tetragonal HgLiCsS2 (I-4m2, no. 119) | ML-r²SCAN | K0 29.8 GPa
tetragonal Ga5In6Sr20Sb4 (P4/m, no. 83) | ML-r²SCAN | K0 30.0 GPa
hexagonal ZnK3CsSb2 (P63/mmc, no. 194) | ML-r2SCAN+rVV10 | K0 15.1 GPa
NaEu3O4 (Pnma) | ML-r²SCAN | K0 94 GPa
rhombohedral Nb4MgN4 (R-3m, no. 166) | ML-r²SCAN | K0 262 GPa
tetragonal ordered Ba0.75Ca0.25S (P4/mmm, no. 123) | ML-r2SCAN+rVV10 | K0 48.3 GPa
tetragonal Al8Mg (I4/mmm, no. 139) | ML-r²SCAN | K0 83 GPa
monoclinic MoNbCo2S6 (P2/c, no. 13) | ML-r2SCAN+rVV10 | K0 66 GPa
cubic Mg3Sr (Fm-3m, no. 225) | ML-r²SCAN | K0 28.0 GPa
triclinic Nb7Zr8HfC16 (P-1, no. 2) | ML-r²SCAN | K0 270 GPa
Zr4Rh3Pt (Pm) | ML-r²SCAN | K0 163 GPa
tetragonal Mo8Si15 (I4/mmm, no. 139) | ML-r²SCAN | K0 223 GPa
monoclinic Cu2Ga3Al3K3O13 (C2/m, no. 12) | ML-r²SCAN | K0 106 GPa
tetragonal Mg3Mo2 (I4/mmm, no. 139) | ML-r²SCAN | K0 81 GPa
BaCo12B6 (R-3m) | ML-r²SCAN | K0 190 GPa
MgAlIr (Imma) | ML-GGA-PBEsol | K0 142 GPa
monoclinic Ir2ThAs (P21/c, no. 14) | ML-r²SCAN | K0 176 GPa
trigonal In6Hf2N (P-3m1, no. 164) | ML-r²SCAN | K0 78 GPa
monoclinic AlRhO4H2 (Pc, no. 7) | ML-r2SCAN+rVV10 | K0 174 GPa
Ca4ScZn5 (P4/mmm) | ML-r²SCAN | K0 42.9 GPa
monoclinic RhPtInBa8 (C2/m, no. 12) | ML-r²SCAN | K0 12.7 GPa
orthorhombic ordered La2ZrTe2.5Se2.5 (Cmcm, no. 63) | ML-r²SCAN | K0 55 GPa
monoclinic C7H16N2O4 (P21, no. 4) | ML-r2SCAN+rVV10 | K0 17.8 GPa
Pb2AsS (R-3m) | ML-r2SCAN+rVV10 | K0 61 GPa